Compound; Space group; Case; Functional; Remark; Result
MoGa2As4; I-4; (101) surface; ML-r2SCAN; -; work function 4.8 eV
Si4Te6Pd2Pt3; Pmc21; (121) surface; ML-r2SCAN; -; surface energy γ 0.6 J/m²
glassy As17S6Si68Te9; -; -; ML-r2SCAN with HSE06's shift; "a learned potential made the glass; this method failed a lab check"; estimated optical band gap Eg from the Tauc plot 1.2 eV
La2TiO5; No. 12; La self-interstitial (La_i); ML-HSE06; further charges may be stable; charge-state transition level (1+/0) referenced to the VBM 4.4 eV
ZnS (zinc(II) sulfide); No. 181; (11-22) facet, from the bulk band edges; ML-r2SCAN; -; VBM depth below vacuum 6.2 eV
Na3RuN3; No. 63; -; ML-r2SCAN; -; estimated Eg 1.5 eV
crystalline W3Cd–a-ZrO2 interface, with 4.5 O/nm² at the interface; -; -; ML-r2SCAN; a learned potential made the glass; work of adhesion Wad for rigid separation 3.1 J/m²
Tb2Ir2Pb; C2/c; -; ML-r2SCAN; -; formation enthalpy -0.8 eV atom⁻¹
single-layer SnS/NiTe2; -; -; ML-r2SCAN+rVV10 with HSE06 band edges; this method failed a lab check; Schottky barrier height for electrons 1.2 eV
Sr2ZnSnS5; Cmc21; -; ML-HSE06; -; estimated Eg 1.4 eV
trigonal zirconium(IV) molybdate; No. 163; -; ML-r2SCAN; -; formation enthalpy -2.5 eV atom⁻¹
Ta2Pd2SnSi; No. 6; missing Si atom (v_Si), defect formation energy minimized over growth conditions; ML-r2SCAN with HSE06 band edges; further charges may be stable; formation energy with the Fermi level at midgap 3.6 eV
Cu (copper); -; dilute S solute; ML-r2SCAN; -; ΔH_sol (elemental solute reference) 0.7 eV
Cu7Ni8Te14S; No. 82; -; ML-HSE06; -; estimated Eg 0.0 eV
Pt3Ge(112) [I4/mcm]/LaAlO3(10-14) [R-3c] interface; -; -; ML-r2SCAN+rVV10; this method failed a lab check; work of interfacial separation 1.5 J/m²
BaPdCo(111) surface; No. 198; -; ML-RPBE; -; DFT-RPBE adsorption energy E_ads of N -0.3 eV
La16Si4As8Se3S; P1; As and Si on each other's sites, charge: 0; ML-r2SCAN+rVV10; -; formation energy of a close antisite pair -0.1 eV
glassy As14Ge13Se73; -; -; ML-r2SCAN+rVV10; a learned potential made the glass; density (d) 4.2 g/cm^3
Er3CuSiS7(10-10) surface; No. 173; from the bulk band edges; ML-r2SCAN+rVV10; 4f levels left out; VBM depth below vacuum 5.9 eV
Bi0.5Y0.5GaO3/K0.5Na0.5Ta0.5Nb0.5O3 grown on LSAT(001); -; -; an ML model of a dielectric-dependent hybrid + SOC; this method failed a lab check; valence band step from K0.5Na0.5Ta0.5Nb0.5O3 to Y0.5Bi0.5GaO3 1.0 eV
amorphous Sb16Ge3Te81; -; -; ML-r2SCAN+D3; a learned potential made the glass; ΔE_form 0.1 eV atom⁻¹
Sc2ZrO5; No. 85; missing O atom (v_O); ML-r2SCAN with HSE06 band edges; further charges may be stable; charge-state transition level (1+/0) referenced to the VBM 4.1 eV
amorphous Si85Y15 oxynitride with 9% N; -; -; ML-r2SCAN; a learned potential made the glass; ΔE_form -2.8 eV atom⁻¹
Fr2TlYF6; Fm-3m; (100) surface; ML-r2SCAN+U; -; surface energy γ 0.2 J/m²